README: all listed values are machine-learned estimates of what the stated method would give and should not be cited as calculations or measurements. Some random noise has been added.

ML-predicted r2SCAN | interstitial Pd sitting between the Er film and the Si (100) surface (remark: an idealized interface) | interfacial segregation energy (energy at the preferred interface site, taking the semiconductor interior as zero) | -3.3 eV
Within the ML-predicted HSE06 approximation, the Eb (neutral defects, isolated defects minus complex) for Bi on W's site next to Ge on W's site in 2H-WSe2 (P63/mmc) takes the value 0.30 eV.
What does ML-predicted r²SCAN+rVV10 give for the interfacial work of separation (both surfaces relaxed, impurity retained by the one that binds it more strongly) of Ir (111)/YF3 (111) (β-YF3 structure) with an amount of Cl equivalent to 0.44 ML between film and substrate (remark: this method failed a lab check: a work of adhesion's change between two substrates)? 0.17 J/m².
The table lists the ML-predicted HSE06 binding energy E_b (positive = bound) for neutral pair from neutral constituents for interstitial Cl next to interstitial W in cubic BAs (F-43m) as 0.7 eV.
ML-predicted HSE06 | the N2MgV complex in diamond-cubic Ge | vacancy-dopant cluster binding energy (amount by which the neutral cluster lies below all its isolated neutral parts) | 4.7 eV
Modelling W (110) deposited over F at 7.5 atoms per nm² on Pd2Si (11-21) (Fe2P structure) (remark: not checked against measurements) with ML-predicted r2SCAN, one finds that the relaxed interfacial work of separation is 0.6 J/m².
At the ML-predicted HSE06 level, the complex binding energy (neutral pair from neutral constituents, positive if bound) for Sb on Al's site next to interstitial Co in rhombohedral LaAlO3 (R-3c) is about -0.3 eV.
For the Be (hcp)/SiGe (100) interface with the Pt_i defect (remark: an idealized interface), the segregation energy (minimum dopant energy over interface sites minus its energy within the semiconductor) at the ML-predicted r2SCAN level of theory is -2.34 eV.
